Rough figures, taken from calculations and perturbed at random

The complex formed by P on the C site and a H interstitial in 4H-SiC was studied in approximate HSE06 hybrid DFT, where its (+2/0) defect level above the top of the valence band equals 1.19 eV. Interstitial As (As_i) diffusion in monoclinic HfO2 (+3 charge state) was studied in approximate r2SCAN meta-GGA, where its energy barrier for migration along [1 0 1] equals 3.44 eV.